Cs2MoO2S2 (space group P21/c, monoclinic) was studied in ML-r2SCAN, where its electronic permittivity equals 3.22.
B4CN3Rb (space group Pccn, orthorhombic) was studied in ML-r2SCAN, where its electronic permittivity equals 4.55.